ML estimates for known or invented materials (not simulated directly)

With ML-r²SCAN, we obtain for amorphous In66Sn24Ga10 oxide (remark: a learned potential made the glass) a static dielectric constant of 15.5.
With ML-r²SCAN, we obtain for SiO2–SrO–B2O3 glass (76.3 mol% SiO2, 16.1 mol% SrO, 7.5 mol% B2O3) (remark: a learned potential made the glass) a static dielectric constant of 5.34.
With ML-r²SCAN, we obtain for Al0.32Hf0.27Si0.22Y0.19O0.7N0.7 glass (remark: a learned potential made the glass) a static dielectric constant of 15.0.
With ML-r²SCAN, we obtain for SiO2–P2O5–BaO glass (56.5 mol% SiO2, 17.6 mol% P2O5, 25.9 mol% BaO) (remark: a learned potential made the glass) a static dielectric constant of 6.43.
Calculations on amorphous Hf oxynitride with 11% N with ML-r²SCAN (remark: a learned potential made the glass) yield a static dielectric constant of 20.7.
Calculations on La2O3–SiO2–Ta2O5 glass (56.8 mol% La2O3, 30.5 mol% SiO2, 12.7 mol% Ta2O5) with ML-r²SCAN (remark: a learned potential made the glass) yield a static dielectric constant of 20.7.
Calculations on SiO2–Y2O3 glass (94.2 mol% SiO2, 5.8 mol% Y2O3) with ML-r²SCAN (remark: a learned potential made the glass) yield a static dielectric constant of 4.87.
Calculations on amorphous Hf78Y17La5 oxide with ML-r²SCAN (remark: a learned potential made the glass) yield a static dielectric constant of 19.5.
With ML-r²SCAN, we obtain for P2O5–WO3 glass (92.3 mol% P2O5, 7.7 mol% WO3) (remark: a learned potential made the glass) a static dielectric constant of 5.67.
Calculations on amorphous La83Al17 oxynitride with 64% N with ML-r²SCAN (remark: a learned potential made the glass) yield a static dielectric constant of 28.1.
Calculations on Nb2O5–SiO2–La2O3 glass (77.3 mol% Nb2O5, 18.2 mol% SiO2, 4.5 mol% La2O3) with ML-r²SCAN (remark: a learned potential made the glass) yield a static dielectric constant of 20.7.
With ML-r²SCAN, we obtain for SiO2–TiO2–Al2O3–P2O5 glass (62.8 mol% SiO2, 20.9 mol% TiO2, 10.5 mol% Al2O3, 5.8 mol% P2O5) (remark: a learned potential made the glass) a static dielectric constant of 5.61.
Calculations on Si0.68Nb0.21Y0.11O1.37N0.46 glass with ML-r²SCAN (remark: a learned potential made the glass) yield a static dielectric constant of 9.3.
With ML-r²SCAN, we obtain for HfO2–ZrO2–BaO glass (70 mol% HfO2, 19 mol% ZrO2, 11 mol% BaO) (remark: a learned potential made the glass) a static dielectric constant of 18.7.
Calculations on amorphous Ni50Ti34Nb16 oxide with ML-r²SCAN (remark: a learned potential made the glass) yield a static dielectric constant of 21.2.
Calculations on Ga2O3–HfO2–ZnO–In2O3 glass (22 mol% Ga2O3, 41.5 mol% HfO2, 32.7 mol% ZnO, 3.8 mol% In2O3) with ML-r²SCAN (remark: a learned potential made the glass) yield a static dielectric constant of 14.9.